ML estimates for real and hypothetical materials (not first-principles results)

Sr3Te2S(118) surface (No. 119) | ML-r2SCAN+rVV10 | estimated Eg,surf 2.24 eV
Ag3GaS3 (No. 14) | ML-r2SCAN with spin–orbit coupling | SOC-induced valence-band spin splitting 0.00 meV
Sc6VSi5P9W3 (No. 71) | ML-r²SCAN | electrical resistivity times electron MFP 32.6 ×10⁻¹⁶ Ω m²
WNBr3 (No. 2) | ML-r2SCAN+rVV10 | gap to the next-higher conduction band 0.06 eV
Ag2GeTe3 (No. 44) | ML-r2SCAN+rVV10 | imaginary part of the interband dielectric function at 1.5 eV 5.96
Ge10Bi4Sb3Se8S15 (No. 166) | ML-r2SCAN+rVV10 | Fermi velocity vF (rms) 3.37 ×10⁵ m/s
NiP2Se6 (No. 5) | ML-r2SCAN+rVV10 | maximum phonon gap 109 1/cm
Lu2TaPd2PtRh (No. 194) | ML-r²SCAN | CIE 1976 lightness 77.3